Machine-learning estimates (not calculations):

Calculations on B2S6Zn3 in No. 8 with ML-r²SCAN yield a cohesive energy (E_coh) of 3.8 eV/atom.
Calculations on La3Ho2InS9 in I-4m2 with ML-r²SCAN+rVV10 yield a cohesive energy (E_coh) of 5.6 eV/atom.
Calculations on C14H15AlLaCl4NO2 in No. 2 with ML-r²SCAN+rVV10 yield a cohesive energy (E_coh) of 4.9 eV/atom.
With ML-r²SCAN, we obtain for HfPtAs2 in Pnma a cohesive energy (E_coh) of 5.2 eV/atom.
With ML-r²SCAN, we obtain for Y2ScAu6 in C2/m a cohesive energy (E_coh) of 4.4 eV/atom.
With ML-r²SCAN, we obtain for In3Mo8Sc in No. 216 a cohesive energy (E_coh) of 4.6 eV/atom.
With ML-r²SCAN, we obtain for Ba6Cs3F8Mg2Sn2 in No. 9 a cohesive energy (E_coh) of 4.0 eV/atom.
Calculations on Gd3Se5Te15Y2 in No. 148 with ML-r²SCAN+rVV10 yield a cohesive energy (E_coh) of 3.8 eV/atom.
Calculations on AlH6Y in No. 166 with ML-r²SCAN yield a cohesive energy (E_coh) of 3.1 eV/atom.
With ML-r²SCAN, we obtain for Ag2Ba3O11PtRu2 in No. 1 a cohesive energy (E_coh) of 4.8 eV/atom.
Calculations on MoSc2IrSi6 in Pbcn with ML-r²SCAN yield a cohesive energy (E_coh) of 5.5 eV/atom.
Calculations on Al4FePd3Sr2 in No. 115 with ML-r²SCAN yield a cohesive energy (E_coh) of 4.1 eV/atom.
Calculations on Hf4Te4Ti7Zr in No. 62 with ML-r²SCAN yield a cohesive energy (E_coh) of 5.0 eV/atom.
With ML-r²SCAN, we obtain for BaCuGe2Rh in No. 119 a cohesive energy (E_coh) of 4.3 eV/atom.
With ML-r²SCAN+rVV10, we obtain for Cs2Se2 in No. 65 a cohesive energy (E_coh) of 2.9 eV/atom.
Calculations on Ba2O6PbW in No. 12 with ML-r²SCAN yield a cohesive energy (E_coh) of 5.7 eV/atom.